Estimates for ideal, clean interfaces

film of cubic Ir(100) on hexagonal MnAs(10$\bar{1}$0) / ML-r²SCAN+rVV10 / ideal work of separation (W$_{sep}$) 3.58 J/m²